Neural-network predictions for possibly hypothetical materials.

| formula | space group | system | functional | remark | result |
|---|---|---|---|---|---|
| AlFeKH₆ | Imma | - | ML-r2SCAN meta-GGA | - | estimated band gap Eg 1.52 eV |
| LaVP₄O₁₄ | P1 | - | ML-r2SCAN+U and HSE06 | - | low-frequency dielectric constant 11.6 |
| NiCdP₂O₇ | P1̄ | - | ML-r2SCAN+U | - | modulus of elasticity in shear 48.7 GPa |
| BaAl2ZrO6 | Pbcn | - | ML-r2SCAN meta-GGA | without LO-TO splitting | maximum zone-center phonon frequency (no LO-TO splitting) 912 cm⁻¹ |
| β-InGaO3/β-Al1.25Ga0.75O3 on β-Al0.75Ga1.25O3(010) | - | - | an ML model of a dielectric-dependent hybrid with spin–orbit coupling | this method failed a lab check | VBO (first layer relative to the second layer) 0.33 eV |
| Al₂₇.₅Ta₇.₂Mg₃O₆₂.₃ glass | - | - | ML-r2SCAN+rVV10 | a learned potential made the glass | E_form -3.16 eV/atom |
| Cs2KLuAs2 | Ibam | Ba on K's site | an ML model of the study of a defect (r2SCAN+rVV10, against HSE06's band edges) | further charges may be stable | defect formation energy at mid-gap under the most favorable growth conditions 0.18 eV |
| Sc₁₅PtHf₂₄ | Imm2 | - | ML-r2SCAN meta-GGA | - | bulk modulus B0 90 GPa |
| W(100) contact to SnS monolayer | - | - | ML-r2SCAN+rVV10 with HSE06 band edges | this method failed a lab check | barrier height ΦBn 0.84 eV |
| SnTiO₃ | R3̄ | - | ML-r2SCAN and r2SCAN+rVV10 | - | low-frequency dielectric constant 21.8 |
| SbO₅P | Cc | - | ML-r2SCAN+U | - | electron effective mass m* 0.52 m_0 |
| MnSi₃/a-SiO₂ interface | - | - | ML-r2SCAN meta-GGA | a learned potential made the glass | unrelaxed W_sep 0.46 J m-2 |
| Ta₁₄.₄W₆.₈Zn₆.₁Zr₃.₄O₆₉.₃ glass | - | - | ML-r2SCAN+rVV10 | a learned potential made the glass | Young's modulus of elasticity 74 GPa |
| Cr₄BaLiSe₈ | F4̄3m | - | ML-r2SCAN meta-GGA | - | modulus of elasticity in shear 15.7 GPa |
| Mg8In22Ni3 | Amm2 | - | ML-r2SCAN meta-GGA | - | Drude plasma frequency 4.85 eV |
| AlMgSN | Pmc2₁ | Al_Mg–Mg_Al double antisite, charge: 0 | ML-r2SCAN meta-GGA | - | formation energy of a close antisite pair 0.92 eV |
| a-Si₀.₈Ti₀.₂O₂/Ga₂AsSb gate stack | - | - | ML-r2SCAN with hybrid band edges | a learned potential made the glass; this method failed a lab check | electron barrier height 2.66 eV |
| LaGeSe glass (atomic ratio La:Ge:Se = 44:16:40) | - | - | ML-r2SCAN meta-GGA | a learned potential made the glass | zero-frequency dielectric constant 24.0 |
| Eu2ZnVO2S2 | P3m1 | neutral O vacancy, O-rich | ML-r2SCAN meta-GGA | - | formation energy E_f 5.75 eV |
| Ca₈Ge₆O₂₅ | P1 | - | ML-HSEsol | - | estimated band gap Eg 4.69 eV |
| ZnAg₄P₁₂ | P2₁ | - | ML-r2SCAN meta-GGA | - | estimated band gap Eg 1.06 eV |
| Si–Sc–O–N glass (22.6 at.% Si, 16.3 at.% Sc, 44 at.% O and 17.1 at.% N) | - | - | an ML model of a learned potential | - | mass density (ρ) 3.09 g/cc |
| Sc₃AsN (111) surface | P4/mbm | - | ML-r2SCAN meta-GGA | - | surface energy 1.23 J m-2 |
| As₂HfAg | Fm3̄m | As diffusing interstitially, path: the easiest | ML-r2SCAN on a learned potential's paths | - | migration barrier 0.32 eV |